Estimates for ideal, clean interfaces

Q: What does ML-estimated r2SCAN+rVV10 give for the tetragonal Nb5Se4(110)/cubic Ir(100) interface?
A: The work of separation is 2.95 J/m².

Task: estimate the ML-estimated r2SCAN+rVV10 result for the C15 MgCu2(100)/face-centered cubic Ag(110) interface.
Answer: work of separation 2.3 J/m²